Surrogate-model predictions

{"formula": "wurtzite ZnO", "sg": "P63mc", "case": "pair made of C on the Zn site and the C interstitial", "xc": "estimated HSE06", "pair binding energy for neutral defects (isolated defects minus complex) [eV]": 3.14}
{"formula": "HfZrO4", "sg": "Pc", "case": "pair made of Cd on the Hf site and Ga on the Zr site, modeled as an ordered alloy", "xc": "ML-HSE06", "pair binding energy for (Cd_Hf–Ga_Zr)^+1 from Cd_Hf^0 + Ga_Zr^+1 (isolated defects minus complex) [eV]": 0.95}
{"formula": "anatase TiO2", "sg": "I41/amd", "case": "Fe on Ti's site next to interstitial Li", "xc": "surrogate HSE06", "pair binding energy for n-type limit, E_F = E_c (isolated defects minus complex) [eV]": 0.41}
{"formula": "wurtzite AlN", "sg": "P63mc", "case": "Sc on Al's site next to interstitial Ni", "xc": "ML-predicted HSE06", "pair binding energy for (Sc_Al–Ni_i)^+2 from Sc_Al^0 + Ni_i^+2 (isolated defects minus complex) [eV]": 0.2}